Neural-network predictions for real and hypothetical materials:

amorphous Si53Th39La8 oxynitride with 9% N
functional: an ML model of a learned potential
ρ: 4.39 g/cm³

1L PbI2 in contact with 1T-TaSe2
functional: ML-r²SCAN+rVV10
unrelaxed interfacial cleavage energy: 0.21 J/m²

GaMg2AgS4 (space group I-42m), point defect Cr_Mg
functional: ML-DD-RSH-CAM
remark: further charges may be stable
trap level E_t − E_v (0/1+): 1.14 eV

Zr2PbBaO6 (space group Imm2), (130) surface
functional: ML-r²SCAN
VBM depth below vacuum: 5.08 eV

Tc7Fe6Ta (space group C2/m), (110) surface
functional: ML-RPBE
H adsorption energy (RPBE): -0.65 eV

Zn2MnHf (space group P63/mmc)
functional: ML-r²SCAN, quasi-harmonic to first order
direction-averaged linear expansion coefficient α_L(300 K) computed with the r2SCAN functional: 13.1 ppm/°C

MnAs2Te4 (2L)
functional: ML-r²SCAN+rVV10
remark: this method failed a lab check
reversible work of separation per unit interface area: 0.332 J/m²

Al15FeMg8O32 (space group R-3m)
functional: ML-r²SCAN
electron effective mass m*: 24.9 m₀

V on ZnO(000-1)
functional: ML-r²SCAN
interfacial energy σ: -2.80 J/m²

1L h-BN in contact with Ti2CCl2
functional: ML-r²SCAN+rVV10
unrelaxed interfacial cleavage energy: 0.26 J/m²

Ca2VSiO7 (space group C2), neutral O vacancy, O-rich
functional: ML-r²SCAN
formation energy E_f: 0.05 eV

HfCu2SeS2 (space group C2/m)
functional: ML-r²SCAN
electron effective mass m*: 0.79 m₀